Machine-learning estimates, not calculations

- film of CsCl-type LiTl(110) on tetragonal SrHCl(001): surrogate r2SCAN+rVV10 (remark: this method failed a lab check: work of separation) work of separation 0.28 J/m²
- R-3m Ti8C5(0001) on R-3 CrGeTe3(0001): surrogate r2SCAN+rVV10 (remark: this method failed a lab check: work of separation) work of separation 2.53 J/m²
- film of CaFe2O4-type SrIn₂O₄(100) on rhombohedral RbTmO₂(0001): surrogate r2SCAN+rVV10 work of separation 1.07 J/m²
- film of cubic LuRh₂(110) on cubic RuAl(111): surrogate r2SCAN+rVV10 work of separation 4.63 J/m²
- film of TiSi₂(021) [Cmcm] on tetragonal Hf₃Te₂(001): surrogate r2SCAN+rVV10 work of separation 0.46 J/m²
- film of bcc W(110) on hexagonal Nb₃Se₄(101̄0): surrogate r2SCAN+rVV10 work of separation 2.14 J/m²
- film of tetragonal Si₃Ge(110) [diamond structure (100)] on tetragonal Bi₂OS₂(001): surrogate r2SCAN+rVV10 work of separation 1.21 J/m²
- P4/mcc NbTe4(111) on P-3m1 TiSe2(0001): surrogate r2SCAN+rVV10 work of separation 0.25 J/m²
- film of tetragonal NbP(001) on fcc Cu(111): surrogate r2SCAN+rVV10 work of separation 3.88 J/m²
- film of hexagonal Mn₅Ge₃(101̄0) on cubic Ca(100): surrogate r2SCAN+rVV10 work of separation 1.93 J/m²
- film of tetragonal Sr₂Nb₅O₉(001) on orthorhombic CaH₂(001): surrogate r2SCAN+rVV10 (remark: this method failed a lab check: work of separation) work of separation 1.24 J/m²
- film of B2 TbMg(100) on orthorhombic Ta₃N₅(110): surrogate r2SCAN+rVV10 (remark: this method failed a lab check: work of separation) work of separation 3.12 J/m²
- film of hexagonal Hf₂S(0001) on cubic SrHg(110): surrogate r2SCAN+rVV10 work of separation 2.09 J/m²
- film of cubic CoSi(100) on cubic YN(100): surrogate r2SCAN+rVV10 (remark: this method failed a lab check: work of separation) work of separation 1.58 J/m²
- film of fcc Au(111) on cubic BaMoO₃(111): surrogate r2SCAN+rVV10 work of separation 2.71 J/m²
- film of orthorhombic TiSi(210) on CrB-type TaB(010): surrogate r2SCAN+rVV10 work of separation 4.2 J/m²